Approximate values from a learned model for known or invented materials (not first-principles results):

apatite Ca5(PO4)3F by ML-r2SCAN => static k value 10.0
RbAgCl2 (P4/nmm) by ML-r2SCAN and r2SCAN+rVV10 => static k value 7.3